Properties predicted by machine learning for possibly hypothetical materials

| Compound | Space group | System | Method | Remark | Result |
|---|---|---|---|---|---|
| orthorhombic V3O | Cmmm | - | ML-r²SCAN | - | bulk resistivity at room temperature 24 μΩ-cm |
| ZrAlAu | Imm2 | - | ML-r²SCAN | - | bare plasma frequency ω_pl 3.3 eV |
| orthorhombic Rb2BiAsP4S12 | Ama2 | - | ML-r2SCAN+rVV10 | - | electron effective mass m* 2.5 m₀ |
| Al0.875In0.125N/In0.0625Al0.8125Ga0.125N heterojunction, coherently strained to (0001)-oriented Al0.5Ga0.5N | - | - | ML-HSE06 with spin–orbit coupling | this method failed a lab check | VBO (In0.125Al0.875N − In0.0625Al0.8125Ga0.125N) 0.1 eV |
| hexagonal Cr4As3P | P-6 | - | ML-r²SCAN | - | estimated band gap E_g 0.0 eV |
| Fr4Ra5Y4P4O21 | P42 | Ra vacancy, in the growth that favours it most | ML-r2SCAN with HSE06 band edges | further charges may be stable | defect formation energy at mid-gap -0.5 eV |
| F impurity in Co at T = 550 K | - | - | ML-r²SCAN | - | grain-boundary segregation free energy ΔG_seg -1.3 eV |
| V2W10N13 | I4/mmm | (112) surface | ML-r²SCAN | - | vacuum work function 4.5 eV |